Within ML-HSE06, K3Ta3SiGe2S15 in C2/c is found to have an estimated electronic band gap of 2.37 eV.